ML-r2SCAN predicts that the (130) face of intermetallic YCoAl2 (#63) has a specific surface energy of 1.50 J/m^2. ML-r²SCAN+rVV10 predicts that the (120) face of HgSbF7 (#62) has a specific surface energy of 0.25 J/m^2.